According to ML-r2SCAN, La6Zr6N11 (C2/m) has a compression modulus of 164 GPa. According to ML-r2SCAN, NbSn2 on BeTe(110) has an interfacial energy of 0.89 J/m^2. According to ML-r2SCAN, CaTi2 (Fd-3m) has a compression modulus of 54 GPa. At the ML-r2SCAN level, Na2RbBi2NbV2O12 (C2/c) (temperature: 300) shows a κL (avg., isotopically pure, 300 K, r2SCAN-BTE) of 1.02 W/mK. According to ML-HSE06 with spin–orbit coupling, the Al0.625Ga0.375As0.4375P0.5625/GaAs heterojunction, (001) orientation, at the in-plane lattice constant of In0.4375Ga0.5625As (remark: this method failed a lab check) has a CBO (second layer relative to the first layer) of -0.20 eV. According to ML-r2SCAN, neutral v(N) in TaNbSi2N6 (C2/c) (N-rich regime) has a formation energy of 2.82 eV. According to ML-r2SCAN, a (100)-oriented surface of Cs3Y(N3)6 (P-1) (from the bulk band edges) has a valence band maximum below the vacuum level of 5.63 eV. At the ML-r²SCAN+rVV10 level, a (011)-oriented surface of Co2RhSe4 (P-1) shows a surface formation energy of 0.77 J/m^2. At the ML-r²SCAN+rVV10 level, SrGeZnBi2 (Cmc21) shows a shear modulus μ of 16.5 GPa. At the ML-r²SCAN with HSE06 band edges level, MgCu2 on 6H-SiC(0001) (remark: this method failed a lab check) shows an n-type SBH of 1.31 eV. At the ML-r2SCAN level, Ta3Ca on amorphous Al2O3 (remark: a learned potential made the glass; this method failed a lab check) shows a Φm,eff of 3.28 eV. At the ML-r²SCAN+U level, Cu2CoMoO6 (P-1) shows a conduction-band effective mass of 5.0 m₀. According to ML-r2SCAN, LiGaS2 (C2/c) (remark: without LO-TO splitting) has a maximum zone-center phonon frequency (no LO-TO splitting) of 405 cm-1. At the ML-r2SCAN level, neutral v(Zr) in Zr3C4 (P4/mnc) (Zr-rich regime) shows a formation energy of 5.41 eV. At the ML-r2SCAN level, W alloyed with C (T = 600 K) shows a free energy change per solute atom on segregation from the bulk to grain boundaries of -2.84 eV. According to ML-r2SCAN, O2IrAgC (P4/mmm) has a shear modulus μ of 48.9 GPa. According to ML-DD-RSH-CAM, v(Cu) in Cu3P4S3I3 (Pnma) (remark: further charges may be stable) has a (1-/0) acceptor level above the valence band of 0.49 eV. At the ML-r²SCAN with HSE06's shift level, amorphous Si92Sr8 oxynitride with 31% N (remark: a learned potential made the glass; this method failed a lab check) shows an estimated optical band gap Eg from the Tauc plot of 5.41 eV. At the ML-r2SCAN level, amorphous Ti55Si45 oxynitride with 23% N (remark: a learned potential made the glass) shows a formation energy of -2.46 eV per atom. According to ML-r2SCAN, Sc3ZnInSe7 (P63) has a shear modulus μ of 23.4 GPa. At the ML-r²SCAN+rVV10 with HSE06 band edges level, Os(0001) on MgF2(100) (rutile structure) shows an n-type SBH of 3.25 eV. According to ML-r²SCAN with HSE06 band edges, Li on Mg's site in MgZnS2 (Pmc21) (remark: further charges may be stable) has a (1-/0) acceptor level above the valence band of 0.85 eV. At the ML-r²SCAN+rVV10 level, a (110)-oriented surface of Rb2BaF4 (Pbam) shows a valence band maximum below the vacuum level of 5.92 eV. At the ML-r²SCAN+rVV10 level, a (001)-oriented surface of InGaP2 (Pmc21) shows a surface formation energy of 0.93 J/m^2. At the ML-r²SCAN+rVV10 level, the cubic Rh(100)/rhombohedral CaMgC2O6(10-14) interface (remark: this method failed a lab check) shows a separation work of 0.76 J/m^2. According to ML-r2SCAN, Zn5UN4 (C2/m) has an E_f of -0.46 eV per atom. At the ML-HSE06 with spin–orbit coupling level, InP/In0.25Ga0.75Sb on In0.75Al0.25As(001) (remark: this method failed a lab check) shows a VBO (first layer relative to the second layer) of -1.18 eV. At the ML-HSE06 level, FrTi(AsO4)2 (P-1) shows an estimated energy band gap of 2.72 eV. At the ML-r²SCAN with hybrid band edges level, a Ba0.9Al0.1O1.05/1L MoSe2 gate stack (remark: a learned potential made the glass; this method failed a lab check) shows a conduction band offset (insulator relative to the semiconductor) of 2.61 eV. At the ML-r²SCAN+rVV10 level, a-Ge44Sb11Sn26Te19 (remark: a learned potential made the glass) shows a modulus of elasticity of 45.0 GPa. At the ML-r²SCAN+U level, CaPrTi2O6 (P4/mmm) shows a shear modulus μ of 103 GPa. According to ML-HSE06 with spin–orbit coupling, the GaSb0.5As0.5/MgS heterojunction, (001) orientation, at the in-plane lattice constant of In0.125Ga0.875As (remark: this method failed a lab check) has a VBO (first layer relative to the second layer) of 2.54 eV.